These calculated values have been blurred a little, so none is exact.

The approximate DFT-HSE06 functional places the migration barrier for 3D diffusion for migration of the In_B–V_B pair in BN (F-43m, zinc-blende, triply negative) at about 3.40 eV.
We report the approximate DFT-r2SCAN vacancy formation energy E_f for migration of the In_Cu–V_Cu pair in Cu as 0.95 eV.
For B for Si in the film (site 5, with 5 Ti and 3 Si as neighbours) at a contact of amorphous Ti0.50Si0.50 on Si, sample 1, the electron Schottky barrier shift ΔφBn expected from approximate HSE06 + spin-orbit coupling is about 0.16 eV.
The approximate DFT-r2SCAN functional places the grain-boundary segregation free energy ΔG_seg for Br in Ir at 400 K at about -2.07 eV.
Q: What is the approximate r2SCAN+rVV10 unrelaxed interfacial cleavage energy for monolayer ZrNCl on Au(111)? A: 0.05 J m-2.
Entry for the V_O-Al_Mg complex in MgO: approximate DFT-r2SCAN lowest energy found relative to the nearest-neighbour configuration for defects 3.64 Å apart in charge state +3 = about 0.0 eV.
For the Cl_O-Al_Zr complex in monoclinic ZrO2 (P21/c) (remark: the host may rearrange around Al_Zr–Cl_O(+4)), the (+4/0) transition level below the conduction band expected from approximate DFT-HSE06 is about 4.4 eV.
Method: approximate r2SCAN+rVV10 with HSE06 band edges; property: hole injection barrier; structure: tetragonal TaO2(110) on top of monoclinic Pb2O3(10-2) (remark: this method failed a lab check: a barrier's change between two metals on one substrate); value: about 0.96 eV.
System: the interface of AlAs grown on (001) GaAs; functional: approximate DFT-HSE06; band offset CBM(AlAs) − CBM(GaAs): 0.3 eV.
